* Rb(NH3)2Br in C2/c, no. 15: ML-r2SCAN and r2SCAN+rVV10 reflectance in the transparent region below the gap 0.0503